Estimated by a model fitted to DFT

compound, space group, system, theory, remark, result
hexagonal gallium nitride, -, complex of a Cl dopant on a N site and a Mg dopant on a Ga site, ML-estimated HSE, -, binding energy for neutral defects (isolated defects minus complex) 4.14 eV
β-Si3N4, P63/m, Be on Si's site next to Sc on Si's site, ML-estimated HSE, -, binding energy for Be_Si (q = 0) + Sc_Si (q = +1) ⇌ (Be_Si–Sc_Si) (q = +1) (isolated defects minus complex) 1.51 eV
monoclinic hafnium oxide, "P2₁/c, monoclinic", complex of a C dopant on an O site and interstitial Na, estimated HSE, -, binding energy for Fermi level at the conduction band minimum (isolated defects minus complex) 0.45 eV
4H-silicon carbide, -, complex of a C antisite on the Si site and a Ga dopant on a C site, ML-estimated HSE, -, binding energy for neutral defects (isolated defects minus complex) 1.89 eV
theta-alumina, -, complex of a K dopant on an Al site and a Lu dopant on an Al site, ML-predicted HSE, -, binding energy for neutral defects (isolated defects minus complex) 0.44 eV
zincite (zinc oxide), -, complex of a Ga dopant on an O site and interstitial H, estimated HSE, -, binding energy for Fermi level at the valence band maximum (isolated defects minus complex) -1.12 eV
C, Fd-3m, interstitial Cu next to interstitial Na, surrogate HSE, -, binding energy for Cuᵢ (q = +1) + Naᵢ (q = +1) ⇌ (Cuᵢ–Naᵢ) (q = +2) (isolated defects minus complex) -0.7 eV
ordered crystalline IGZO, -, "interstitial Sc (Scᵢ) diffusion, +3 charge state", estimated r²SCAN, -, migration barrier 1.43 eV
bixbyite indium oxide, -, "interstitial Ta (Taᵢ) diffusion, +3 charge state", estimated r²SCAN, -, migration barrier 1.89 eV
monoclinic zirconia, -, complex of a Sc dopant on a Zr site and an O interstitial, ML-estimated HSE, -, binding energy for Sc_Zr (q = -1) + Oᵢ (q = 0) ⇌ (Sc_Zr–Oᵢ) (q = -1) (isolated defects minus complex) 0.18 eV
wurtzite beryllium oxide, "P6₃mc, hexagonal", complex of a Cu dopant on a Be site and a Fe dopant on a Be site, ML-predicted HSE, -, binding energy for Cu_Be (q = 0) + Fe_Be (q = +1) ⇌ (Cu_Be–Fe_Be) (q = +1) (isolated defects minus complex) 0.34 eV
alpha-quartz SiO2, P3221, Al on Si's site next to Be on Si's site, surrogate HSE, -, binding energy for neutral defects (isolated defects minus complex) 1.42 eV
zinc-blende GaAs, F-43m, Hf on Ga's site next to interstitial Fe, ML-estimated HSE, shallow levels aren't counted, (1+/2+) defect level above the top of the valence band 0.41 eV
diamond cubic Si, Fd-3m, Bi on Si's site next to interstitial Co, estimated HSE, shallow levels aren't counted, (1+/2+) defect level below the bottom of the conduction band 0.43 eV
zinc-blende indium phosphide, -, complex of a Sn dopant on an In site and interstitial Co, surrogate HSE, -, binding energy for Sn_In (q = +1) + Coᵢ (q = +1) + e⁻ ⇌ (Sn_In–Coᵢ) (q = +1) (isolated defects minus complex) -0.31 eV
bulk 2H-tungsten diselenide, -, "interstitial Au (Auᵢ) diffusion, +1 charge state", surrogate HSE, -, migration barrier 0.83 eV